Y replacing Li in triclinic K3LiNa2P18 (P1) (at the allowed chemical potentials that minimize its formation energy) was studied in ML-r2SCAN+rVV10 with HSE06 band edges (remark: further charges may be stable), where its formation energy at the VBM for charge state 0 equals 2.8 eV.